ordered K$_{2}$Hf$_{2.25}$Zr$_{0.75}$OF$_{12}$ (10$\bar{1}$4) (space group R$\bar{3}$m) (from the bulk band edges) was studied in ML-HSE06, where its ionization potential (IP) equals 9.1 eV.
The (100) surface of SiC (space group Pbca) (from the bulk band edges) was studied in ML-r2SCAN, where its ionization potential (IP) equals 6.1 eV.
Ra$_{3}$CaNb$_{2}$O$_{9}$ (0001) (space group P$\bar{3}$m1) (from the bulk band edges) was studied in ML-HSE06, where its ionization potential (IP) equals 3.7 eV.
Within ML-r2SCAN+rVV10, the (100) surface of Rb3CdBr5 (space group I4/mcm) (from the bulk band edges) is found to have an ionization potential (IP) of 5.8 eV.
Mg$_{4}$ZrZn$_{4}$S$_{10}$ (001) (space group Pmma) (from the bulk band edges) was studied in ML-HSE06, where its ionization potential (IP) equals 6.4 eV.
The (010) surface of Li2BaI4 (space group Cccm) (from the bulk band edges) was studied in ML-r2SCAN, where its ionization potential (IP) equals 6.6 eV.
Within ML-r2SCAN, BaLaCuS$_{3}$ (001) (space group Pnma) (from the bulk band edges) is found to have an ionization potential (IP) of 2.5 eV.
The (001) surface of CdBeSe2 (space group Cm) (from the bulk band edges) was studied in ML-r2SCAN, where its ionization potential (IP) equals 5.7 eV.
TiGe$_{2}$O$_{6}$ (100) (space group Pbcn) (from the bulk band edges) was studied in ML-r2SCAN, where its ionization potential (IP) equals 8.4 eV.
K$_{2}$ThCl$_{6}$ (11$\bar{1}$) (space group C2/c) (from the bulk band edges) was studied in ML-r2SCAN+rVV10, where its ionization potential (IP) equals 7.4 eV.
Sr$_{2}$HgHfS$_{5}$ (010) (space group Cmc2$_{1}$) (from the bulk band edges) was studied in ML-r2SCAN, where its ionization potential (IP) equals 6.3 eV.
Within ML-HSE06, the (001) surface of LiBaSb (space group Pnma) (from the bulk band edges) is found to have an ionization potential (IP) of 2.3 eV.